Machine-learning estimates for possibly hypothetical materials (not calculations)

Calculations on amorphous Zn0.8Ca0.2O1 on 4H-SiC with ML-r²SCAN with hybrid band edges (remark: a learned potential made the glass; this method failed a lab check) yield a conduction band discontinuity (Zn₀.₈Ca₀.₂O₁ relative to 4H-SiC) of -1.69 eV.

Calculations on YMgIr [P-62m, #189] with ML-r2SCAN meta-GGA yield an ωp of 3.12 eV.

Calculations on K₂HoF₅ [P-1, #2] with ML-r²SCAN+rVV10 yield a modulus of rigidity of 20.7 GPa.

Calculations on glassy Ge₃₁As₁₆Te₃₅Se₁₈ (at.%) with ML-HSE06 hybrid DFT (remark: a learned potential made the glass) yield an estimated bandgap energy with band tails omitted of 1.47 eV.

Calculations on the (211) surface plane of ZnFe₂F₆ [P4₂/mnm, #136] with ML-r2SCAN meta-GGA yield an IP of 4.50 eV.

With ML-r²SCAN0, we obtain for AgScP₂O₇ [P2₁/c, #14] an ε∞ of 2.75.

Calculations on the (301) surface plane of CaLaCu₁₀ [Pmmm, #47] with ML-r2SCAN meta-GGA yield an E_vac − EF of 3.47 eV.

Calculations on monolayer BiOBr on Ga(010) with ML-r²SCAN+rVV10 yield an energy per unit area to separate the interface into unrelaxed slabs of 0.23 J/m^2.

With ML-r²SCAN+U and HSE06, we obtain for CaCo(SeO4)2 [P-1] a static dielectric constant κ of 9.5.

With ML-r²SCAN+rVV10 with HSE06 band edges, we obtain for Se-site As in Ge₄Se₉ [Pca2₁, #29] (at the chemical potential limit most favorable to the defect) (remark: further charges may be stable) a defect formation energy at mid-gap of 1.43 eV.

Calculations on the cubic Nb(100)/rhombohedral RbSmS₂(10-14) contact with ML-r²SCAN+rVV10 with HSE06 band edges (remark: this method failed a lab check; 4f levels left out) yield an n-type barrier height of 0.35 eV.

With an ML model of the study of adsorption in HSE06 (starting from r²SCAN's structures), we obtain for the (110) surface plane of KAlTe₂ [I-42d, #122] a DFT-HSE06 adsorption energy of atomic hydrogen of 0.87 eV.

With ML-r2SCAN meta-GGA, we obtain for Sc4MnO [C2/c] an estimated band gap Eg of 0.00 eV.

Calculations on amorphous Fe52Si27La21 oxide with ML-r2SCAN meta-GGA (remark: a learned potential made the glass) yield a dielectric constant κ (static) of 13.4.

Calculations on monolayer phosphorene on As(01-12) with ML-r²SCAN+rVV10 with HSE06 band edges (remark: this method failed a lab check) yield an n-type barrier height of 0.61 eV.

Calculations on Sn₄Sb₃ [I-43d, #220] with ML-r2SCAN meta-GGA yield a modulus of rigidity of 18.6 GPa.

With ML-r²SCAN with HSE06 band edges, we obtain for Cs-site Ca in Cs₃PtH₅ [P4/mbm, #127] (at the chemical potential limit most favorable to the defect) (remark: further charges may be stable) a defect formation energy at mid-gap of 0.49 eV.

Calculations on the β-(AlₓGa₁₋ₓ)₂O₃ (x = 0.625)/β-Al₁.₂₅In₀.₅Ga₀.₂₅O₃ heterojunction (substrate: β-Al₀.₂₅In₀.₅Ga₁.₂₅O₃(010)) with an ML model of a dielectric-dependent hybrid + SOC (remark: this method failed a lab check) yield an Ev(β-Al₁.₂₅Ga₀.₇₅O₃) - Ev(β-Al₁.₂₅In₀.₅Ga₀.₂₅O₃) of 0.11 eV.

With ML-r2SCAN meta-GGA, we obtain for Li₂Pt₃ [P4₁32, #213] an estimated band gap Eg of 0.00 eV.

With ML-r2SCAN meta-GGA, we obtain for TlCrSeO₆ [P312, #149] (remark: without LO-TO splitting) a top zone-centre optical mode of 691 1/cm.

Calculations on V12Mo3C14 [P63/mcm] with ML-r2SCAN meta-GGA yield an ωp of 2.62 eV.

With ML-r²SCAN+rVV10, we obtain for C₁₂H₉CdCl₃O₄ [P-1, #2] a bulk elastic modulus of 15.9 GPa.

Calculations on Ta2OBr4 [P42/mmc] with ML-r²SCAN+U+rVV10 yield an estimated band gap Eg of 0.94 eV.

With ML-r²SCAN with hybrid band edges, we obtain for amorphous Nb2Zr2O9 on GaN (remark: a learned potential made the glass; this method failed a lab check) a conduction band discontinuity (Nb₂Zr₂O₉ relative to GaN) of 0.92 eV.

With ML-r2SCAN meta-GGA, we obtain for Li2Mg2(SeO4)3 [Pbcn] a hole eff. mass of 7.6 mₑ.

Calculations on NdSiSe₃ [P-31m, #162] with ML-r2SCAN meta-GGA yield a static dielectric constant κ of 11.3.

Calculations on Ni migration by the vacancy mechanism in FeNi2 [Immm] (path: the easiest) with ML-r²SCAN on a learned potential's paths yield a diffusion energy barrier of 1.14 eV.

Calculations on tetragonal TiAl(001)/trigonal Ta₂N(10-10) with ML-r²SCAN+rVV10 (remark: this method failed a lab check) yield an interface separation energy of 4.84 J/m^2.

Calculations on cubic Cu₂O(110) covered by cubic CaS(100), fit 2 with ML-r²SCAN+rVV10 with HSE06 band edges yield an Ev(CaS) - Ev(Cu₂O) of -0.86 eV.

With ML-DD-RSH-CAM, we obtain for interstitial N in ZnTiN₂ [Pna2₁, #33] (remark: further charges may be stable) an E(+/0) - E_VBM of 1.58 eV.

With ML-r2SCAN meta-GGA, we obtain for LaPd₂Ga [Im-3, #204] a formation energy of -0.86 eV/atom.

Calculations on Ca₅ZnCoO₈ [I4₁/acd, #142] with ML-r²SCAN+U yield an estimated band gap Eg of 1.10 eV.